Predictions of a model fitted to DFT for real and hypothetical materials.

Calculations on V4AlTe4O4 (space group #216) with ML-r2SCAN+rVV10 (remark: without LO-TO splitting) yield a maximum zone-center phonon frequency (no LO-TO splitting) of 649 cm⁻¹.

Calculations on a Ti3Sb contact to GaN (000-1) with ML-r2SCAN meta-GGA yield an interface energy per unit area of -1.22 J/m^2.

Calculations on the (001) face of HfZnO3 (space group #62) with ML-r2SCAN meta-GGA yield an ionization energy of 6.53 eV.

With ML-r2SCAN meta-GGA, we obtain for amorphous Ca58Zr42 (remark: a learned potential made the glass) a per-atom formation energy of 0.20 eV per atom.

Calculations on Va_Tb in CuTb3SiSe7 (space group #173) with ML-r2SCAN+rVV10 with HSE06 band edges (remark: further charges may be stable; 4f levels left out) yield a charge-state transition level (+1/0) referenced to the VBM of 0.30 eV.

Calculations on Zn3Mo4Sc2C3 (space group #15) with ML-r2SCAN meta-GGA yield a predicted band gap Eg of 0.00 eV.

Calculations on the Ta_K–K_Ta double antisite in TaKTe2 (space group #194) (charge: 0) with ML-r2SCAN meta-GGA yield a site-exchange energy for two neighboring atoms of 4.35 eV.

With ML-HSE06 hybrid DFT, we obtain for BaRb4Si3O9 (space group #155) an optical dielectric constant of 2.49.

Calculations on Ag4GeO4 (space group #86) with ML-r2SCAN meta-GGA yield a r2SCAN electronic dielectric constant of 5.69.

Calculations on Cd26AgSe26At (space group #216) with ML-HSE06 hybrid DFT yield a predicted band gap Eg of 1.18 eV.

With ML-r2SCAN meta-GGA, we obtain for amorphous Fe75Nb25 (remark: a learned potential made the glass; the modulus is about 15% above a fully relaxed glass's) a modulus of elasticity in tension of 138 GPa.

With ML-r2SCAN meta-GGA, we obtain for RuFe35N36 (space group #8) a modulus of rigidity (G) of 68 GPa.

Calculations on an In contact to InGaP2 (001) with ML-r2SCAN meta-GGA yield an interface energy per unit area of 0.34 J/m^2.

With ML-r2SCAN+rVV10, we obtain for Rh6Zr5 (space group #194) a formation enthalpy of -0.83 eV per atom.

Calculations on the GaP/GaAs1−xPx (x = 0.6875) interface on a (001) InP substrate with ML-HSE06+SOC (remark: this method failed a lab check) yield a conduction band step from GaP to GaAs0.3125P0.6875 of 0.10 eV.

Calculations on In7Cu21Si2Pt3 (space group #221) with ML-r2SCAN meta-GGA yield an electron-phonon resistivity at 300 K of 14.2 μΩ cm.

Calculations on SrF2 (110) covered by Cu (001) with ML-r2SCAN+rVV10 with HSE06 band edges yield an electron injection barrier of 3.85 eV.

Calculations on the (001) surface of RbIr2In2 (space group I4/mmm) with an ML model of the study of adsorption in HSE06 (starting from r2SCAN's structures) yield a HSE06-calculated carbon adsorption energy ΔE_C of 3.95 eV.

Calculations on the (210) surface of Sr3TaN (space group Pm-3m) with ML-DFT (PBEsol) yield a surface energy of 0.56 J/m^2.

Calculations on a solid solution of titanium in molybdenum at a temperature of 600 K with ML-r2SCAN meta-GGA yield a segregation free energy at grain boundaries (ΔF_seg) of -0.10 eV.

With ML-r2SCAN+rVV10, we obtain for amorphous Si0.81W0.14Ge0.05O2.14 (remark: a learned potential made the glass) a per-atom formation energy of -2.76 eV per atom.

Calculations on the (10-10) face of Cu2Zn3La (space group #191) with ML-RPBE yield a ΔE_N (RPBE) of -1.27 eV.

Calculations on amorphous Fe55Al29Ca16 oxynitride with 59% N with ML-r2SCAN+rVV10 (remark: a learned potential made the glass) yield a modulus of elasticity in tension of 125 GPa.

With ML-HSE06 hybrid DFT, we obtain for K2SO4 (space group #14) a predicted band gap Eg of 7.18 eV.